Surrogate-model predictions

* rhombohedral KBiS2(10-14)/tetragonal CdSnAs2(110) interface: ML-estimated r2SCAN+rVV10 work of separation per unit area 0.51 J/m²
* cubic Pd3Sn(100)/tetragonal NbAs(001) interface: ML-estimated r2SCAN+rVV10 work of separation per unit area 4.38 J/m²
* Pm-3m MgPd(111) on C2/m CuAl(001): ML-estimated r2SCAN+rVV10 work of separation per unit area 3.11 J/m²
* CuZn(110) on a HfSi(111) substrate: ML-estimated r2SCAN+rVV10 (remark: this method has passed no lab check, and failed one on pairs that react) interface separation energy 2.64 J/m²
* tetragonal TiGa3(101)/rhombohedral Y2C(0001) interface: ML-estimated r2SCAN+rVV10 work of separation per unit area 2.51 J/m²
* cubic NdSe(100)/rhombohedral Ti5Al2C3(0001) interface: ML-estimated r2SCAN+rVV10 work of separation per unit area 2.05 J/m²
* tetragonal Ta2Ni(110)/hexagonal Sr(0001) interface: ML-estimated r2SCAN+rVV10 work of separation per unit area 2.26 J/m²
* Im-3m Mo(100) on Fm-3m Pd(100): ML-estimated r2SCAN+rVV10 work of separation per unit area 4.91 J/m²
* hexagonal NbAu2(11-20)/tetragonal Ba2Nb5O9(001) interface: ML-estimated r2SCAN+rVV10 work of separation per unit area 1.77 J/m²
* hexagonal NbGe2(0001)/tetragonal ZrS(001) interface: ML-estimated r2SCAN+rVV10 work of separation per unit area 1.41 J/m²
* cubic SrMg(100)/cubic NaBr(100) interface: ML-estimated r2SCAN+rVV10 (remark: this method failed a lab check: work of separation) work of separation per unit area 0.43 J/m²
* tetragonal Y2BiO2(101)/hexagonal ZrTe(11-20) interface: ML-estimated r2SCAN+rVV10 work of separation per unit area 1.28 J/m²
* cubic ScB12(111)/rhombohedral La2GeI2(0001) interface: ML-estimated r2SCAN+rVV10 (remark: this method failed a lab check: work of separation) work of separation per unit area 0.32 J/m²
* Pnma TiSi(110) on P-31m CdAs2O6(10-10): ML-estimated r2SCAN+rVV10 (remark: this method failed a lab check: work of separation) work of separation per unit area 3.3 J/m²
* Pm-3m LuMg(110) on I4/mcm W2B(211): ML-estimated r2SCAN+rVV10 work of separation per unit area 3.71 J/m²
* tetragonal MnPt(101)/hexagonal InN(11-20) interface: ML-estimated r2SCAN+rVV10 (remark: this method failed a lab check: work of separation) work of separation per unit area 2.04 J/m²
* hexagonal Ti5Si3(10-10)/hexagonal Tc(10-10) interface: ML-estimated r2SCAN+rVV10 work of separation per unit area 4.79 J/m²
* cubic Cr(110)/hexagonal TaSi2(0001) interface: ML-estimated r2SCAN+rVV10 work of separation per unit area 4.47 J/m²
* tetragonal Hf2Si(001)/cubic YSe(100) interface: ML-estimated r2SCAN+rVV10 work of separation per unit area 1.93 J/m²
* cubic BaTe(100)/cubic ZnS(110) interface: ML-estimated r2SCAN+rVV10 work of separation per unit area 0.37 J/m²
* cubic Mo3Si(110)/cubic ScPt(110) interface: ML-estimated r2SCAN+rVV10 work of separation per unit area 3.25 J/m²
* trigonal Ti3O(0001)/tetragonal CoGa3(111) interface: ML-estimated r2SCAN+rVV10 work of separation per unit area 3.78 J/m²
* Im-3m V(110) on Fm-3m PtIn2(110): ML-estimated r2SCAN+rVV10 work of separation per unit area 3.18 J/m²
* hexagonal YCo5(10-10)/hexagonal CuS(0001) interface: ML-estimated r2SCAN+rVV10 work of separation per unit area 3.58 J/m²
* hexagonal Zr5Al3C(10-10)/W(110) (Im-3m) interface: ML-estimated r2SCAN+rVV10 work of separation per unit area 4.28 J/m²
* Pbcn FeAl3Si2(001) on Pa-3 PdAs2(100): ML-estimated r2SCAN+rVV10 work of separation per unit area 2.43 J/m²
* tetragonal TaP(101)/cubic Co2FeAl(111) interface: ML-estimated r2SCAN+rVV10 work of separation per unit area 4.14 J/m²
* tetragonal AgInS2(110)/rhombohedral CaSnO3(10-14) interface: ML-estimated r2SCAN+rVV10 work of separation per unit area 1.11 J/m²
* tetragonal BaNb4O6(001)/cubic Cu3TaTe4(100) interface: ML-estimated r2SCAN+rVV10 (remark: this method failed a lab check: work of separation) work of separation per unit area 1 J/m²
* Fd-3m ZrMo2(100) on Imm2 Cu2GeTe3(101): ML-estimated r2SCAN+rVV10 work of separation per unit area 3.29 J/m²
* orthorhombic Ga(111)/orthorhombic InGaN2(100) [wurtzite (11-20)] interface: ML-estimated r2SCAN+rVV10 (remark: this method failed a lab check: work of separation) work of separation per unit area 1.96 J/m²
* rhombohedral Ga2O3(10-11)/orthorhombic BaI2(001) interface: ML-estimated r2SCAN+rVV10 work of separation per unit area 0.71 J/m²